- PdTe(10-10) on top of TaON(100): ML-r²SCAN+rVV10 (remark: this method failed a lab check) interfacial work of separation 0.5 J/m²
- Ti2Ge in P-62m, (21-31) surface: ML-r2SCAN surface energy γ 2.1 J/m²
- Tl3YSi2O7 in Pmn21: ML-r2SCAN electron band mass 0.6 m0
- Ag2GeO3(001)/SiGe(110) heterostructure: ML-r²SCAN+rVV10 with HSE06 band edges VBO (Ag2GeO3 − SiGe) -1.1 eV
- Bi(01-12)/monolayer MoS2: ML-r²SCAN+rVV10 with HSE06 band edges (remark: this method failed a lab check) electron barrier height 0.3 eV
- CaSc2Ni in No. 129: ML-r2SCAN unscreened plasma frequency 2.6 eV
- fcc Cu, dilute-limit Pd incorporation: ML-r2SCAN E_sol relative to the pure solute element -0.3 eV
- Ba2Ca3O5 in No. 65: ML-r2SCAN mean linear CTE at 300 K 14 ppm/K